Crystal & Symmetry & System & Functional & Remark & Result \\
\hline
orthorhombic AuWSi & Pnma & paired Au-on-W and W-on-Au antisites, charge: 0 & ML-DFT-r2SCAN & - & formation energy of a close antisite pair 1.36 eV \\
Pm-3m TbMg(100) on I-42m Cu2ZnGeSe4(001) & - & - & ML-r2SCAN+rVV10 with HSE06 band edges & this method failed a lab check; 4f levels left out & electron injection barrier 0.40 eV \\
hexagonal LaAgO2(10-10) & P63/mmc & from the bulk band edges & ML-DFT-r2SCAN & - & ionization potential 5.24 eV \\
triclinic In4Mn6Sc6S21 & P1 & - & ML-r2SCAN+rVV10 & - & direction-averaged phonon thermal conductivity of the isotopically pure crystal at 300 K from the Boltzmann transport equation with r2SCAN 2.11 W m⁻¹ K⁻¹ \\